Surrogate-model predictions

Pnma dicobalt silicide (001) on C2/m cobalt monogermanide (100)
functional: ML-r2SCAN+rVV10
ideal work of separation (W_sep): 4.69 J m⁻²

Pm-3m Ti3InN(110) on I-42d copper gallium telluride (110)
functional: ML-r2SCAN+rVV10
remark: this method failed a lab check: work of separation
ideal work of separation (W_sep): 2.67 J m⁻²

F-43m GaP(111)A on P63/mmc TlInS2(0001)
functional: ML-r2SCAN+rVV10
ideal work of separation (W_sep): 0.4 J m⁻²

P42/mnm iridium oxide (100) on R-3m PtCoO2(01-12)
functional: ML-r2SCAN+rVV10
ideal work of separation (W_sep): 1.99 J m⁻²

Cmcm scandium monogermanide (001) on P42/mbc selenium dioxide (100)
functional: ML-r2SCAN+rVV10
remark: this method failed a lab check: work of separation
ideal work of separation (W_sep): 1.37 J m⁻²

Fm-3m Al(110) on Im-3m W(100)
functional: ML-r2SCAN+rVV10
ideal work of separation (W_sep): 4.97 J m⁻²

Fm-3m copper(110) on R-3m antimony(01-15)
functional: ML-r2SCAN+rVV10
ideal work of separation (W_sep): 1.71 J m⁻²

I4/mcm diiron boride (101) on P-31c Ti6O(10-10)
functional: ML-r2SCAN+rVV10
ideal work of separation (W_sep): 4.51 J m⁻²

Fm-3m platinum(111) on Fm-3m diiridium phosphide (100)
functional: ML-r2SCAN+rVV10
ideal work of separation (W_sep): 4.42 J m⁻²

R-3m SrSn2As2(0001) on Pmn21 Cu3AsS4(010)
functional: ML-r2SCAN+rVV10
remark: this method failed a lab check: work of separation
ideal work of separation (W_sep): 0.41 J m⁻²

P-62m Pt2Ge(11-21) on Pm-3m TbMg(100)
functional: ML-r2SCAN+rVV10
ideal work of separation (W_sep): 3.71 J m⁻²

Cmc21 barium magnesium fluoride (010) on Pnma La2TiO5(001)
functional: ML-r2SCAN+rVV10
ideal work of separation (W_sep): 1.15 J m⁻²

P63/mmc Zr3Al3C5(0001) on Pnma Ca3AsN(110)
functional: ML-r2SCAN+rVV10
remark: this method failed a lab check: work of separation
ideal work of separation (W_sep): 1.09 J m⁻²

Pmmn Cu3Sn(001) on P-3m1 lanthanum oxyselenide (0001)
functional: ML-r2SCAN+rVV10
remark: this method failed a lab check: work of separation
ideal work of separation (W_sep): 0.62 J m⁻²

P6422 tantalum disilicide (10-10) on Pm-3m BaNbO3(110)
functional: ML-r2SCAN+rVV10
ideal work of separation (W_sep): 1.94 J m⁻²

Pb(111) on SrMoO4(112) (scheelite structure)
functional: ML-r2SCAN+rVV10
remark: this method failed a lab check: a work of adhesion's change between two substrates
separation work: 0.41 J m⁻²

P63/mmc ruthenium(0001) on Fm-3m silver(110)
functional: ML-r2SCAN+rVV10
ideal work of separation (W_sep): 2.81 J m⁻²

Fm-3m lanthanum antimonide (100) on P63mc magnesium telluride (10-10)
functional: ML-r2SCAN+rVV10
remark: this method failed a lab check: work of separation
ideal work of separation (W_sep): 0.52 J m⁻²

C2/m Nb2Se(100) on P63/mmc trititanium aluminide (10-10)
functional: ML-r2SCAN+rVV10
ideal work of separation (W_sep): 2.88 J m⁻²

magnesium(0001)/Sc-ended aluminium diboride-type scandium diboride (0001) interface
functional: ML-r2SCAN+rVV10
remark: this method has passed no lab check, and failed one on pairs that react
separation work: 1.93 J m⁻²

Pbcn AlTaO4(001) on P-3m1 MgBr2(0001)
functional: ML-r2SCAN+rVV10
ideal work of separation (W_sep): 0.22 J m⁻²

P63/mmc titanium(10-11) on Fddd titanium digermanide (010)
functional: ML-r2SCAN+rVV10
ideal work of separation (W_sep): 3.86 J m⁻²

P6/mmm YGa2(10-11) on Fm-3m indium monotelluride (111)
functional: ML-r2SCAN+rVV10
ideal work of separation (W_sep): 1.16 J m⁻²

Fm-3m AgCl(110) on P4mm PbTiO3(100)
functional: ML-r2SCAN+rVV10
ideal work of separation (W_sep): 0.9 J m⁻²

Pm-3m Ti3InN(111) on P63/mmc technetium(0001)
functional: ML-r2SCAN+rVV10
ideal work of separation (W_sep): 4.7 J m⁻²

R-3m Ti8C5(0001) on Pm-3m LaPb3(111)
functional: ML-r2SCAN+rVV10
ideal work of separation (W_sep): 2.77 J m⁻²

P63/mmc cobalt(10-10) on Cmcm tantalum(V) nitride (001)
functional: ML-r2SCAN+rVV10
remark: this method failed a lab check: work of separation
ideal work of separation (W_sep): 2.44 J m⁻²

Pm-3n Nb3Au(111) on P63/mmc samarium(0001)
functional: ML-r2SCAN+rVV10
ideal work of separation (W_sep): 3.12 J m⁻²

P21/c Co2Al9(101) on F-43m CdSe(110)
functional: ML-r2SCAN+rVV10
remark: this method failed a lab check: work of separation
ideal work of separation (W_sep): 1.12 J m⁻²

P42/mmc platinum(II) sulfide (100) on F-43m cadmium sulfide (110)
functional: ML-r2SCAN+rVV10
ideal work of separation (W_sep): 1.02 J m⁻²

P-1 HZO(110) [baddeleyite (110)] on R-3m LaCuO2(11-20)
functional: ML-r2SCAN+rVV10
ideal work of separation (W_sep): 1.52 J m⁻²

P-6m2 tantalum nitride (11-20) on Fd-3m magnesium orthogermanate (111)
functional: ML-r2SCAN+rVV10
remark: this method failed a lab check: work of separation
ideal work of separation (W_sep): 2.94 J m⁻²